Machine-learning estimates, not calculations

{"compound": "TiRu (110) (Pm-3m)/iridium triarsenide (110) (Im-3)", "method": "ML-predicted r2SCAN+rVV10", "remark": "this method failed a lab check: work of separation", "ideal work of separation [J m-2]": 3.25}
{"compound": "antimony (0001) deposited on Co-terminated cobalt monosilicide (111) (FeSi type)", "method": "ML-predicted r2SCAN+rVV10", "remark": "this method has passed no lab check, and failed one on pairs that react", "ideal work of separation [J m-2]": 1.02}
{"compound": "platinum diphosphide (110) (Pa-3)/barium calcium tungstate (112) (I4/m)", "method": "ML-predicted r2SCAN+rVV10", "ideal work of separation [J m-2]": 1.7}
{"compound": "dinickel silicide (001) (Pnma)/Sc4C3 (110) (I-43d)", "method": "ML-predicted r2SCAN+rVV10", "remark": "this method failed a lab check: work of separation", "ideal work of separation [J m-2]": 3.45}
{"compound": "nickel disilicide (111) (Fm-3m)/bismuth (01-12) (R-3m)", "method": "ML-predicted r2SCAN+rVV10", "ideal work of separation [J m-2]": 1}
{"compound": "Ta3B2 (100) (P4/mbm)/lanthanum oxysulfide (01-11) (P-3m1)", "method": "ML-predicted r2SCAN+rVV10", "remark": "this method failed a lab check: work of separation", "ideal work of separation [J m-2]": 1.58}
{"compound": "lanthanum bismuthide (100) (Fm-3m)/tantalum diarsenide (20-1) (C2/m)", "method": "ML-predicted r2SCAN+rVV10", "ideal work of separation [J m-2]": 1.4}
{"compound": "Cmcm BaPd(010) on Fm-3m BaS(100)", "method": "ML-predicted r2SCAN+rVV10", "remark": "this method failed a lab check: work of separation", "ideal work of separation [J m-2]": 0.83}
{"compound": "Al3Sc (111) deposited on zinc fluoride (110) (rutile type)", "method": "ML-predicted r2SCAN+rVV10", "remark": "this method failed a lab check: a work of adhesion's change between two substrates", "ideal work of separation [J m-2]": 0.97}
{"compound": "iron rhodium (100) (Pm-3m)/copper (100) (Fm-3m)", "method": "ML-predicted r2SCAN+rVV10", "ideal work of separation [J m-2]": 3.4}
{"compound": "P6/mmm AlB2(10-11) on Fm-3m Mg2Ge(110)", "method": "ML-predicted r2SCAN+rVV10", "remark": "this method failed a lab check: work of separation", "ideal work of separation [J m-2]": 1.35}
{"compound": "iridium (110) (Fm-3m)/copper aluminum disulfide (101) (I-42d)", "method": "ML-predicted r2SCAN+rVV10", "remark": "this method failed a lab check: work of separation", "ideal work of separation [J m-2]": 2.12}
{"compound": "Ba3P2O8 (0001) (R-3m)/neodymium orthoborate (011) (Pnma)", "method": "ML-predicted r2SCAN+rVV10", "ideal work of separation [J m-2]": 1.18}
{"compound": "Cmcm CaAg(001) on Pm-3m TiIr3(110)", "method": "ML-predicted r2SCAN+rVV10", "ideal work of separation [J m-2]": 3.36}
{"compound": "Fd-3m LaRu2(100) on P-3m1 Ni2In3(0001)", "method": "ML-predicted r2SCAN+rVV10", "ideal work of separation [J m-2]": 2.66}
{"compound": "Hf2Te (100) (C2/m)/silica (10-10) (P3_221)", "method": "ML-predicted r2SCAN+rVV10", "remark": "this method failed a lab check: work of separation", "ideal work of separation [J m-2]": 2.22}
{"compound": "BaAg5 (10-10) (P6/mmm)/molybdenum dioxide (10-1) (P2_1/c)", "method": "ML-predicted r2SCAN+rVV10", "ideal work of separation [J m-2]": 1.47}
{"compound": "strontium selenide (100) (Fm-3m)/magnesium fluoride (110) (P4_2/mnm)", "method": "ML-predicted r2SCAN+rVV10", "ideal work of separation [J m-2]": 0.49}
{"compound": "cerium (001) deposited on Ca-terminated calcium titanate (010) (orthorhombic perovskite type)", "method": "ML-predicted r2SCAN+rVV10", "remark": "this method failed a lab check: a work of adhesion's change between two substrates", "ideal work of separation [J m-2]": 1.31}
{"compound": "HfMo2 (111) (Fd-3m)/cadmium telluride (100) (F-43m)", "method": "ML-predicted r2SCAN+rVV10", "remark": "this method failed a lab check: work of separation", "ideal work of separation [J m-2]": 2.73}
{"compound": "Pm-3m PaIr3(100) on I4/mcm V5Si3(101)", "method": "ML-predicted r2SCAN+rVV10", "ideal work of separation [J m-2]": 5.57}
{"compound": "lithium (110) deposited on B-terminated yttrium diboride (0001) (aluminium diboride type)", "method": "ML-predicted r2SCAN+rVV10", "remark": "this method has passed no lab check, and failed one on pairs that react", "ideal work of separation [J m-2]": 4.13}
{"compound": "P6/mmm TiB2(10-12) on P63mc AlN(10-10)", "method": "ML-predicted r2SCAN+rVV10", "remark": "this method failed a lab check: work of separation", "ideal work of separation [J m-2]": 2.34}
{"compound": "indium (110) (I4/mmm)/thorium silicate (110) (I4_1/amd)", "method": "ML-predicted r2SCAN+rVV10", "remark": "this method failed a lab check: work of separation", "ideal work of separation [J m-2]": 0.58}
{"compound": "HgIn (10-14) (R-3m)/tantalum nitride (10-11) (P-6m2)", "method": "ML-predicted r2SCAN+rVV10", "ideal work of separation [J m-2]": 2.72}
{"compound": "calcium (111) (Fm-3m)/LaRh (010) (Cmcm)", "method": "ML-predicted r2SCAN+rVV10", "ideal work of separation [J m-2]": 1.11}
{"compound": "YGa2 (11-20) (P6/mmm)/lead sulfide (110) (Fm-3m)", "method": "ML-predicted r2SCAN+rVV10", "remark": "this method failed a lab check: work of separation", "ideal work of separation [J m-2]": 1.15}
{"compound": "zirconium digermanide (010) (Cmcm)/InSbS3 (001) (Pnma)", "method": "ML-predicted r2SCAN+rVV10", "remark": "this method failed a lab check: work of separation", "ideal work of separation [J m-2]": 1.58}
{"compound": "Fm-3m ZrN(100) on I4/mmm Ca4As2O(001)", "method": "ML-predicted r2SCAN+rVV10", "remark": "this method failed a lab check: work of separation", "ideal work of separation [J m-2]": 0.95}
{"compound": "Pmn21 TaIrTe4(001) on R-3m RbSmSe2(0001)", "method": "ML-predicted r2SCAN+rVV10", "remark": "this method failed a lab check: work of separation", "ideal work of separation [J m-2]": 0.29}
{"compound": "Pmmn Cu3Ge(001) on I4/mcm Cr5B3(001)", "method": "ML-predicted r2SCAN+rVV10", "ideal work of separation [J m-2]": 4.15}
{"compound": "titanium aluminide (101) deposited on lanthanum gallate (010) (orthorhombic perovskite type)", "method": "ML-predicted r2SCAN+rVV10", "remark": "this method failed a lab check: a work of adhesion's change between two substrates", "ideal work of separation [J m-2]": 2.86}